Crystal, Space group, Theory, Result
MnScF6 (manganese scandium fluoride), "C2/c, no. 15", "ML-r2SCAN, quasi-harmonic to first order", direction-averaged linear expansion coefficient α_L(300 K) computed with the r2SCAN functional 19.8 ppm/K
Ba2SnO4 (barium tin oxide), "I4/mmm, no. 139", "ML-r2SCAN, quasi-harmonic to first order", direction-averaged linear expansion coefficient α_L(300 K) computed with the r2SCAN functional 10.1 ppm/K
Sc2Co2C3 (scandium cobalt carbide), "C2/m, no. 12", "ML-r2SCAN, quasi-harmonic to first order", direction-averaged linear expansion coefficient α_L(300 K) computed with the r2SCAN functional 7.2 ppm/K
TiVP2 (titanium vanadium phosphide), "P4/mmm, no. 123", ML-r²SCAN, mean linear CTE at room temperature 9.2 ppm/K
intermetallic V4Ir2Ru5Rh5, "P21, no. 4", "ML-r2SCAN, quasi-harmonic to first order", direction-averaged linear expansion coefficient α_L(300 K) computed with the r2SCAN functional 7.6 ppm/K
MgTi2O5 (magnesium titanium oxide), "P-1, no. 2", "ML-r2SCAN, quasi-harmonic to first order", direction-averaged linear expansion coefficient α_L(300 K) computed with the r2SCAN functional 7.9 ppm/K
SOF2, "P21, no. 4", ML-r2SCAN+rVV10, mean linear CTE at room temperature 31.0 ppm/K
RbAgLiFeF6, "F-43m, no. 216", "ML-r2SCAN, quasi-harmonic to first order", direction-averaged linear expansion coefficient α_L(300 K) computed with the r2SCAN functional 33.7 ppm/K
SrLaTm3Cu4BO11, "R-3m, no. 166", "ML-r2SCAN, quasi-harmonic to first order", direction-averaged linear expansion coefficient α_L(300 K) computed with the r2SCAN functional 5.3 ppm/K
Na6BeO4, P42/nmc, "ML-r2SCAN, quasi-harmonic to first order", direction-averaged linear expansion coefficient α_L(300 K) computed with the r2SCAN functional 20.7 ppm/K
AuCr4Te8, F-43m, "ML-r2SCAN, quasi-harmonic to first order", direction-averaged linear expansion coefficient α_L(300 K) computed with the r2SCAN functional 11.6 ppm/K
intermetallic Ca2Pt2In, "C2/c, no. 15", "ML-r2SCAN, quasi-harmonic to first order", direction-averaged linear expansion coefficient α_L(300 K) computed with the r2SCAN functional 12.7 ppm/K